ML estimates (not simulated directly):

formula, space group, system, functional, remark, result
a-Ga29S4Se26Te41, -, -, ML-r2SCAN+rVV10, a learned potential made the glass, formation energy relative to the pure elements -0.31 eV/atom
Al0.125Ga0.875As0.5625P0.4375/AlAsSb (25% Sb) on InP(001), -, -, ML-HSE06+SOC, this method failed a lab check, CBO (AlAs0.75Sb0.25 relative to Al0.125Ga0.875As0.5625P0.4375) 0.20 eV
Zr3Ni4, R-3, -, ML-r2SCAN+rVV10, -, G 33.1 GPa
Ba2BeO4Sr, P-3c1, temp. 300 K, ML-DFT-r2SCAN, -, isotopically pure lattice thermal conductivity 2.10 W/m-K